Surrogate-model predictions

ML-r2SCAN+rVV10 gives trirutile ZnSb$_2$O$_6$(100) grown on cubic antiperovskite Ca$_3$PN(100) a separation work of 2.06 J/m^2.